Machine-learning estimates for real and hypothetical materials (not calculations):

Task: estimate the ML-r²SCANh result for Zn2SnGeN4 [P21/m].
Answer: ε_s 11.3

Q: What does ML-r2SCAN give for Fr5ZrPaN2O12 [Cmm2]?
A: The ε_s is 10.7.

Q: What does ML-r2SCAN give for rubidium tetrafluoroaluminate (RbAlF4) [P-62m]?
A: The ε_s is 5.51.

Task: estimate the ML-r²SCANh result for C12H12N2S2 [P2_1].
Answer: ε_s 3.84

Task: estimate the ML-r²SCAN and r²SCAN+rVV10 result for In3SbO3 [Cm].
Answer: ε_s 19.4

Q: What does ML-r²SCAN and HSE06 give for nickel molybdate (NiMoO4) [Imm2]?
A: The ε_s is 9.8.

Task: estimate the ML-r²SCAN and r²SCAN+rVV10 result for AuInS2 [Pccm].
Answer: ε_s 9.4

Q: What does ML-r²SCAN+U and HSE06 give for Nb2Pb3O8 [C2/m]?
A: The ε_s is 36.9.

Task: estimate the ML-r2SCAN result for AgIrO2 [P2_1/m].
Answer: ε_s 11.1

Q: What does ML-r2SCAN give for Rb3BeH5 [I4/mcm]?
A: The ε_s is 7.4.

Task: estimate the ML-r2SCAN result for K2Be2Si2O7 [C2].
Answer: ε_s 6.29

Q: What does ML-HSEsol give for FeSI7 [Pc]?
A: The ε_s is 8.6.

Task: estimate the ML-r2SCAN result for MgAl16Cd3Te4As16 [R3m].
Answer: ε_s 10.3

Task: estimate the ML-r²SCAN and r²SCAN+rVV10 result for MgInAlO4 [I-4].
Answer: ε_s 6.7

Task: estimate the ML-r²SCAN0 result for NaMgP [Imm2].
Answer: ε_s 12.1

Q: What does ML-r²SCAN and r²SCAN+rVV10 give for barium fluorochloride (BaClF) [P4/nmm]?
A: The ε_s is 8.1.